Surrogate-model predictions for possibly hypothetical materials (not calculations):

Q: What does ML-HSE06 + SOC give for the interface of indium phosphide with In0.3125Al0.6875As0.9375P0.0625, pseudomorphic on GaAs(001) (remark: this method failed a lab check)?
A: The valence band step from In0.3125Al0.6875As0.9375P0.0625 to InP is -0.05 eV.

Task: estimate the ML-HSE06 + SOC result for the interface of In0.5Ga0.5As0.3125P0.6875 with germanium, pseudomorphic on GaAs(001) (remark: this method failed a lab check).
Answer: valence band step from Ge to In0.5Ga0.5As0.3125P0.6875 -0.76 eV

Task: estimate the ML-HSE06 + SOC result for GaAs0.5625Sb0.4375/In0.125Al0.125Ga0.75As on In0.25Al0.75As(001) (remark: this method failed a lab check).
Answer: valence band step from In0.125Al0.125Ga0.75As to GaAs0.5625Sb0.4375 0.48 eV

Q: What does ML-HSE06 + SOC give for the interface of In0.0625Al0.625Ga0.3125As with AlxGa1−xAs (x = 0.9375), pseudomorphic on In0.3125Ga0.6875As(001) (remark: this method failed a lab check)?
A: The valence band step from Al0.9375Ga0.0625As to In0.0625Al0.625Ga0.3125As is 0.17 eV.